Estimated by a model fitted to DFT

When a cubic NaH(100)/cubic SrMnO₃(100) junction is calculated with ML-r²SCAN+rVV10, the work of separation (WoS) is 1.51 J/m2.

We ran ML-r²SCAN+rVV10 on a trigonal Ti₂O(101̄0)/orthorhombic Sr₃P₄(010) junction (remark: this method failed a lab check: work of separation) and found that its work of separation (WoS) is 2.6 J/m2.

We ran ML-r²SCAN+rVV10 on a hexagonal Ti(101̄1)/hexagonal Ti₂AlN(0001) junction and found that its work of separation (WoS) is 4.6 J/m2.

When Pb(111) deposited on wurtzite-type ZnO(101̄0) is calculated with ML-r²SCAN+rVV10 (remark: this method failed a lab check: a work of adhesion's change between two substrates), the interfacial cleavage energy is 0.77 J/m2.

When a cubic AgBr(100)/orthorhombic FeP₂(010) junction is calculated with ML-r²SCAN+rVV10, the work of separation (WoS) is 0.73 J/m2.

We ran ML-r²SCAN+rVV10 on CuPd(110) deposited on rutile-type RuO₂(101) (remark: this method has passed no lab check, and failed one on pairs that react) and found that its interfacial cleavage energy is 1.9 J/m2.

We ran ML-r²SCAN+rVV10 on Immm K2PtS2(001) on I4/mmm Bi2O2Te(112) and found that its work of separation (WoS) is 0.62 J/m2.

When a cubic TmAu(111)/hexagonal GaN(0001)B junction is calculated with ML-r²SCAN+rVV10 (remark: this method failed a lab check: work of separation), the work of separation (WoS) is 3.5 J/m2.